Properties predicted by machine learning for real and hypothetical materials (not simulated directly):

Compound & Space group & System & Theory & Remark & Result \\
\hline
Ba2Pt3Zn4Mg & P-4m2 & - & ML-r2SCAN & - & real relative permittivity (n² − k²) at 633 nm -7.5 \\
BiPtTaO6 & P4_2nm & at a temperature of 300 K & ML-r²SCAN+U & - & v_median of heat-carrying phonons 2.27 km s⁻¹ \\
HfTaMo4 & P4/mmm & - & ML-r2SCAN & - & rms Fermi velocity ⟨v_F²⟩^(1/2) 6.89 ×10⁵ m/s \\
InSi2P2O11 & I4_1/amd & - & ML-r2SCAN & - & volume 12.6 Å3/atom \\
SrPtF6 & R-3 & - & ML-r²SCAN+U & - & width of the widest forbidden frequency range between phonon bands 227 cm^-1 \\
CuAl5Se8 & P-42m & Cu_Al defect, in the growth limit that most favours this defect & ML-r²SCAN with HSE06 band edges & further charges may be stable & formation energy at the VBM for charge state 0 0.62 eV \\
Ca6Co & R-3 & - & ML-r2SCAN & - & total magnetic moment per atom 0.005 μB per atom \\
C3H15Cl3MnNO3Sb & P2_1 & - & ML-r²SCAN+rVV10 & - & Js 0.017 T \\
TaW2Mn4Si4 & I4/mmm & - & ML-PBEsol & - & Js 0.025 T \\
Mg2PSe & R3m & (11-20) slab & ML-r2SCAN & - & estimated surface band gap 0.97 eV \\
CaMn2C2N & I4/mmm & - & ML-r2SCAN & - & maximum local spin magnetic moment μ_spin within a sphere 2.28 μ_B \\
Ag2SiWO6 & R-3 & - & ML-PBE0 & - & total magnetic moment per atom 0.000 μB per atom \\